{"compound": "Al(111)/single-layer WSSe (Se side down) junction", "method": "ML-r2SCAN+rVV10 with HSE06 band edges", "remark": "this method failed a lab check", "electron barrier [eV]": 0.87}
{"compound": "monolayer SnO on ZrC(100)", "method": "ML-r2SCAN+rVV10 with HSE06 band edges", "remark": "this method failed a lab check", "electron barrier [eV]": 1.81}
{"compound": "Pd(111)/single-layer WSi2N4 junction", "method": "ML-r2SCAN+rVV10 with HSE06 band edges", "remark": "this method failed a lab check", "electron barrier [eV]": 1.34}
{"compound": "Pb(110)/single-layer SnSe2 junction", "method": "ML-r2SCAN+rVV10 with HSE06 band edges", "remark": "this method failed a lab check", "electron barrier [eV]": 0.05}
{"compound": "Pb(110)/single-layer Bi2Se3 junction", "method": "ML-r2SCAN+rVV10 with HSE06 band edges", "remark": "this method failed a lab check", "electron barrier [eV]": -0.84}
{"compound": "monolayer SnS on Pd(111)", "method": "ML-r2SCAN+rVV10 with HSE06 band edges", "remark": "this method failed a lab check", "electron barrier [eV]": 0.94}
{"compound": "Ag(111)/single-layer SnS2 junction", "method": "ML-r2SCAN+rVV10 with HSE06 band edges", "remark": "this method failed a lab check", "electron barrier [eV]": 0.13}
{"compound": "HfTe2/single-layer α-In2Se3 (octahedral In down) junction", "method": "ML-r2SCAN+rVV10 with HSE06 band edges", "remark": "this method failed a lab check", "electron barrier [eV]": -0.16}